Machine-learning estimates, not calculations

| crystal | functional | remark | work of separation per unit area [J/m2] |
|---|---|---|---|
| P63/mmc Ti2AlC(0001) on Pm-3m Fe4N(111) | ML-estimated r2SCAN+rVV10 | - | 5.21 |
| P41212 Ti5Si4(001) on C2/m HgCdO2(100) | ML-estimated r2SCAN+rVV10 | this method failed a lab check: work of separation | 3.77 |